Surrogate-model predictions

HfO2 [Pca21], single Hf vacancy immediately neighbouring Ba on the Hf sublattice by estimated HSE06 => binding energy evaluated at the host's own trapped hole's level 1.92 eV
3C-SiC, Be on Si's site next to Ge on C's site by ML-predicted HSE06 => pair binding energy (Be_Si(0) + Ge_C(+1) + h⁺ → Be_Si–Ge_C(+2)) 2.35 eV